Task: estimate the ML-r2SCAN+rVV10 result for the (001) surface of Cs2Ga3Si3S10 (I4/mmm) (from the bulk band edges).
Answer: VBM depth below vacuum 4.5 eV

Q: What does ML-HSE06 give for the LiSiB(210) surface (No. 216) (from the bulk band edges)?
A: The VBM depth below vacuum is 4.0 eV.

Q: What does ML-r2SCAN+rVV10 give for the SiO₂(100) surface (No. 136) (from the bulk band edges)?
A: The VBM depth below vacuum is 9.3 eV.

Q: What does ML-HSE06 give for the (100) surface of Ba3MnFe2S8 (P21) (from the bulk band edges)?
A: The VBM depth below vacuum is 5.6 eV.

Task: estimate the ML-HSE06 result for the (111) surface of GaAl2BN4 (P42/mmc) (from the bulk band edges).
Answer: VBM depth below vacuum 5.9 eV

Q: What does ML-r2SCAN+rVV10 give for the Rb₂ZnBr₄(010) surface (No. 11) (from the bulk band edges)?
A: The VBM depth below vacuum is 6.9 eV.

Q: What does ML-r2SCAN give for the Ca₃GeO(011) surface (No. 74) (from the bulk band edges)?
A: The VBM depth below vacuum is 3.1 eV.

Q: What does ML-r2SCAN+U give for the MgMnO₃(023) surface (No. 63) (from the bulk band edges)?
A: The VBM depth below vacuum is 7.1 eV.

Task: estimate the ML-HSE06 result for the YInWO₆(101̄2) surface (No. 163) (from the bulk band edges).
Answer: VBM depth below vacuum 8.3 eV

Task: estimate the ML-HSE06 result for the Cd₃AlP₃(111) surface (No. 62) (from the bulk band edges).
Answer: VBM depth below vacuum 4.8 eV

Task: estimate the ML-HSE06 result for the (10-11) surface of TiVO3 (R-3) (from the bulk band edges).
Answer: VBM depth below vacuum 4.1 eV

Q: What does ML-r2SCAN give for the In₂S₃(101̄1) surface (No. 169) (from the bulk band edges)?
A: The VBM depth below vacuum is 6.5 eV.

Task: estimate the ML-HSE06 result for the CdZnTe₂(100) surface (No. 8) (from the bulk band edges).
Answer: VBM depth below vacuum 5.6 eV

Task: estimate the ML-HSE06 result for the Ga₂₈SiC₂₁(0001) surface (No. 166) (from the bulk band edges).
Answer: VBM depth below vacuum 4.2 eV

Q: What does ML-r2SCAN give for the Yb₂(Mo₂O₄)(HNO₃)₂·4H₂O(010) surface (No. 2) (from the bulk band edges)?
A: The VBM depth below vacuum is 7.0 eV.

Q: What does ML-r2SCAN give for the (10-10) surface of La3LiSiS7 (P63) (from the bulk band edges)?
A: The VBM depth below vacuum is 5.5 eV.

Q: What does ML-r2SCAN give for the Ba₂ZnWO₆(112) surface (No. 87) (from the bulk band edges)?
A: The VBM depth below vacuum is 6.4 eV.

Task: estimate the ML-r2SCAN result for the Pb₅O₂(PO₄)₂(101) surface (No. 2) (from the bulk band edges).
Answer: VBM depth below vacuum 5.6 eV

Q: What does ML-HSE06 give for the CaS₃(110) surface (No. 113) (from the bulk band edges)?
A: The VBM depth below vacuum is 5.3 eV.

Task: estimate the ML-HSE06 result for the Lu₂ZnO₄(001) surface (No. 12) (from the bulk band edges).
Answer: VBM depth below vacuum 7.2 eV

Q: What does ML-r2SCAN give for the B₆WO₁₂(112̄0) surface (No. 148) (from the bulk band edges)?
A: The VBM depth below vacuum is 8.0 eV.

Q: What does ML-HSE06 give for the (011) surface of Cs3AuSi4 (Pmmn) (from the bulk band edges)?
A: The VBM depth below vacuum is 2.4 eV.

Q: What does ML-HSE06 give for the Ca₂Si₂As₃P(101) surface (No. 5) (from the bulk band edges)?
A: The VBM depth below vacuum is 4.7 eV.

Task: estimate the ML-r2SCAN result for the RhSbSe(110) surface (No. 198) (from the bulk band edges).
Answer: VBM depth below vacuum 5.2 eV

Q: What does ML-HSE06 give for the Ga₂GeO₅(100) surface (No. 2) (from the bulk band edges)?
A: The VBM depth below vacuum is 9.3 eV.

Q: What does ML-r2SCAN give for the LaRhO₃(100) surface (No. 62) (from the bulk band edges)?
A: The VBM depth below vacuum is 4.6 eV.

Task: estimate the ML-r2SCAN result for the (100) surface of In2VO4(AsO4) (I-4m2) (from the bulk band edges).
Answer: VBM depth below vacuum 8.4 eV

Task: estimate the ML-HSE06 result for the (11-2) surface of BaSi(VO4)2 (C2/m) (from the bulk band edges).
Answer: VBM depth below vacuum 8.8 eV

Task: estimate the ML-HSE06 result for the KNaMg₃O₄(110) surface (No. 2) (from the bulk band edges).
Answer: VBM depth below vacuum 4.7 eV

Q: What does ML-HSE06 give for the Ba₇Hf₆O₁₉(111̄) surface (No. 12) (from the bulk band edges)?
A: The VBM depth below vacuum is 5.3 eV.

Task: estimate the ML-HSE06 result for the (20-21) surface of Ti3SiO8 (P3221) (from the bulk band edges).
Answer: VBM depth below vacuum 9.3 eV

Task: estimate the ML-HSE06 result for the CaPtWO₆(0001) surface (No. 163) (from the bulk band edges).
Answer: VBM depth below vacuum 5.8 eV